Compound & Method & Remark & Result \\
\hline
In$_{0.1875}$Al$_{0.125}$Ga$_{0.6875}$Sb/GaSb heterojunction (substrate: GaAs(001)) & ML-HSE06 + SOC & this method failed a lab check & valence-band edge of In$_{0.1875}$Al$_{0.125}$Ga$_{0.6875}$Sb above that of GaSb 0.04 eV \\
GaAsSb (Sb content 12.5%)/ZnMgS (Zn content 56.25%) heterojunction (substrate: In$_{0.125}$Ga$_{0.875}$As(001)) & ML-HSE06 + SOC & this method failed a lab check & valence-band edge of GaAs$_{0.875}$Sb$_{0.125}$ above that of Zn$_{0.5625}$Mg$_{0.4375}$S 1.99 eV \\
Al0.25Ga0.75As/In0.3125Ga0.6875P on AlP0.875Sb0.125(110) & ML-HSE06 + SOC & this method failed a lab check & valence-band edge of Al$_{0.25}$Ga$_{0.75}$As above that of In$_{0.3125}$Ga$_{0.6875}$P 0.41 eV \\
GaAsP (P content 62.5%)/GaAsP (P content 56.25%) heterojunction (substrate: GaAs(001)) & ML-HSE06 + SOC & this method failed a lab check & valence-band edge of GaAs$_{0.375}$P$_{0.625}$ above that of GaAs$_{0.4375}$P$_{0.5625}$ -0.01 eV \\
In0.375Ga0.625As0.8125Sb0.1875/AlP0.25Sb0.75 on InP(001) & ML-HSE06 + SOC & this method failed a lab check & valence-band edge of In$_{0.375}$Ga$_{0.625}$As$_{0.8125}$Sb$_{0.1875}$ above that of AlP$_{0.25}$Sb$_{0.75}$ 0.06 eV \\
Al0.25Ga0.75N/In0.0625Al0.9375N on Al0.1875Ga0.8125N(0001) & ML-HSE06 + SOC & this method failed a lab check & valence-band edge of Al$_{0.25}$Ga$_{0.75}$N above that of In$_{0.0625}$Al$_{0.9375}$N 0.39 eV \\
GaAs$_{0.125}$P$_{0.5}$Sb$_{0.375}$/Al$_{0.5}$Ga$_{0.5}$As$_{0.6875}$P$_{0.3125}$ heterojunction (substrate: InP(001)) & ML-HSE06 + SOC & this method failed a lab check & valence-band edge of GaAs$_{0.125}$P$_{0.5}$Sb$_{0.375}$ above that of Al$_{0.5}$Ga$_{0.5}$As$_{0.6875}$P$_{0.3125}$ 0.46 eV \\
AlAsSb (Sb content 93.75%)/AlGaSb (Al content 75%) heterojunction (substrate: InAs(001)) & ML-HSE06 + SOC & this method failed a lab check & valence-band edge of AlAs$_{0.0625}$Sb$_{0.9375}$ above that of Al$_{0.75}$Ga$_{0.25}$Sb -0.16 eV \\
InP/GaAsSb (Sb content 12.5%) heterojunction (substrate: AlAs$_{0.5625}$P$_{0.4375}$(001)) & ML-HSE06 + SOC & this method failed a lab check & valence-band edge of InP above that of GaAs$_{0.875}$Sb$_{0.125}$ -0.52 eV \\
AlAs/InGaP (In content 62.5%) heterojunction (substrate: InP(001)) & ML-HSE06 + SOC & this method failed a lab check & valence-band edge of AlAs above that of In$_{0.625}$Ga$_{0.375}$P -0.08 eV \\
InAlSb (In content 25%)/AlSb heterojunction (substrate: In$_{0.1875}$Al$_{0.8125}$As$_{0.5}$Sb$_{0.5}$(001)) & ML-HSE06 + SOC & this method failed a lab check & valence-band edge of In$_{0.25}$Al$_{0.75}$Sb above that of AlSb 0.20 eV \\
In0.1875Ga0.8125As0.625Sb0.375/InAs on InP(001) & ML-HSE06 + SOC & this method failed a lab check & valence-band edge of In$_{0.1875}$Ga$_{0.8125}$As$_{0.625}$Sb$_{0.375}$ above that of InAs 0.22 eV \\
InAlAs (In content 68.75%)/In$_{0.5}$Al$_{0.5}$As$_{0.5}$Sb$_{0.5}$ heterojunction (substrate: In$_{0.5625}$Ga$_{0.4375}$As(001)) & ML-HSE06 + SOC & this method failed a lab check & valence-band edge of In$_{0.6875}$Al$_{0.3125}$As above that of In$_{0.5}$Al$_{0.5}$As$_{0.5}$Sb$_{0.5}$ -0.46 eV \\
In0.5Ga0.5P/Zn0.6875Mg0.3125S0.625Te0.375 on GaAs(110) & ML-HSE06 + SOC & this method failed a lab check & valence-band edge of In$_{0.5}$Ga$_{0.5}$P above that of Zn$_{0.6875}$Mg$_{0.3125}$S$_{0.625}$Te$_{0.375}$ 0.15 eV \\
MgSe0.75Te0.25/Hg0.1875Cd0.5Mg0.3125S on InP(001) & ML-HSE06 + SOC & this method failed a lab check & valence-band edge of MgSe$_{0.75}$Te$_{0.25}$ above that of Hg$_{0.1875}$Cd$_{0.5}$Mg$_{0.3125}$S 0.53 eV \\
SiGe (Ge content 37.5%)/AlPSb (Sb content 43.75%) heterojunction (substrate: GaAs(110)) & ML-HSE06 + SOC & this method failed a lab check & valence-band edge of Si$_{0.625}$Ge$_{0.375}$ above that of AlP$_{0.5625}$Sb$_{0.4375}$ 0.21 eV \\
GaAsP (P content 93.75%)/GaAsSb (Sb content 6.25%) heterojunction (substrate: ZnS$_{0.5}$Te$_{0.5}$(001)) & ML-HSE06 + SOC & this method failed a lab check & valence-band edge of GaAs$_{0.0625}$P$_{0.9375}$ above that of GaAs$_{0.9375}$Sb$_{0.0625}$ -0.31 eV \\
AlPSb (Sb content 31.25%)/InGaAs (In content 37.5%) heterojunction (substrate: GaAs(001)) & ML-HSE06 + SOC & this method failed a lab check & valence-band edge of AlP$_{0.6875}$Sb$_{0.3125}$ above that of In$_{0.375}$Ga$_{0.625}$As -0.31 eV \\
AlGaSb (Al content 75%)/InGaSb (In content 6.25%) heterojunction (substrate: InP(001)) & ML-HSE06 + SOC & this method failed a lab check & valence-band edge of Al$_{0.75}$Ga$_{0.25}$Sb above that of In$_{0.0625}$Ga$_{0.9375}$Sb -0.36 eV \\
Ge/Si$_{0.84375}$Ge$_{0.125}$Sn$_{0.03125}$ heterojunction (substrate: Si(001)) & ML-HSE06 + SOC & this method failed a lab check & valence-band edge of Ge above that of Si$_{0.84375}$Ge$_{0.125}$Sn$_{0.03125}$ 0.80 eV \\
HgMgTe (Hg content 43.75%)/MgSeTe (Te content 93.75%) heterojunction (substrate: MgTe(110)) & ML-HSE06 + SOC & this method failed a lab check & valence-band edge of Hg$_{0.4375}$Mg$_{0.5625}$Te above that of MgSe$_{0.0625}$Te$_{0.9375}$ 0.60 eV \\
In0.5625Ga0.4375As0.75Sb0.25/AlAs0.4375Sb0.5625 on InP(110) & ML-HSE06 + SOC & this method failed a lab check & valence-band edge of In$_{0.5625}$Ga$_{0.4375}$As$_{0.75}$Sb$_{0.25}$ above that of AlAs$_{0.4375}$Sb$_{0.5625}$ 0.33 eV \\
Cd0.0625Mg0.9375Se0.9375Te0.0625/InAs0.6875P0.3125 on InAs0.8125Sb0.1875(110) & ML-HSE06 + SOC & this method failed a lab check & valence-band edge of Cd$_{0.0625}$Mg$_{0.9375}$Se$_{0.9375}$Te$_{0.0625}$ above that of InAs$_{0.6875}$P$_{0.3125}$ -1.33 eV \\
HgMgSe (Hg content 12.5%)/In$_{0.4375}$Ga$_{0.5625}$As$_{0.4375}$P$_{0.5625}$ heterojunction (substrate: GaSb(110)) & ML-HSE06 + SOC & this method failed a lab check & valence-band edge of Hg$_{0.125}$Mg$_{0.875}$Se above that of In$_{0.4375}$Ga$_{0.5625}$As$_{0.4375}$P$_{0.5625}$ -1.36 eV \\
CdSe/Cd0.4375Mg0.5625Se on Al0.125Ga0.875Sb(001) & ML-HSE06 + SOC & this method failed a lab check & valence-band edge of CdSe above that of Cd$_{0.4375}$Mg$_{0.5625}$Se 0.36 eV \\
CdSe/Al0.625Ga0.375As0.5Sb0.5 on InAs(001) & ML-HSE06 + SOC & this method failed a lab check & valence-band edge of CdSe above that of Al$_{0.625}$Ga$_{0.375}$As$_{0.5}$Sb$_{0.5}$ -1.08 eV \\
In0.0625Al0.6875Ga0.25N/In0.125Al0.875N on AlN(0001) & ML-HSE06 + SOC & this method failed a lab check & valence-band edge of In$_{0.0625}$Al$_{0.6875}$Ga$_{0.25}$N above that of In$_{0.125}$Al$_{0.875}$N 0.02 eV \\
AlAsP (P content 25%)/InAlP (In content 25%) heterojunction (substrate: AlP(001)) & ML-HSE06 + SOC & this method failed a lab check & valence-band edge of AlAs$_{0.75}$P$_{0.25}$ above that of In$_{0.25}$Al$_{0.75}$P 0.30 eV \\
InP/GaAsSb (Sb content 43.75%) heterojunction (substrate: InP(001)) & ML-HSE06 + SOC & this method failed a lab check & valence-band edge of InP above that of GaAs$_{0.5625}$Sb$_{0.4375}$ -0.79 eV \\
AlAs0.625Sb0.375/In0.9375Al0.0625As0.6875P0.3125 on GaSb(001) & ML-HSE06 + SOC & this method failed a lab check & valence-band edge of AlAs$_{0.625}$Sb$_{0.375}$ above that of In$_{0.9375}$Al$_{0.0625}$As$_{0.6875}$P$_{0.3125}$ 0.11 eV \\
ZnCdS (Zn content 6.25%)/InGaAs (In content 25%) heterojunction (substrate: GaAs(001)) & ML-HSE06 + SOC & this method failed a lab check & valence-band edge of Zn$_{0.0625}$Cd$_{0.9375}$S above that of In$_{0.25}$Ga$_{0.75}$As -1.44 eV \\
Si$_{0.6875}$Ge$_{0.28125}$Sn$_{0.03125}$/Si heterojunction (substrate: Si$_{0.875}$Ge$_{0.125}$(001)) & ML-HSE06 + SOC & this method failed a lab check & valence-band edge of Si$_{0.6875}$Ge$_{0.28125}$Sn$_{0.03125}$ above that of Si 0.36 eV \\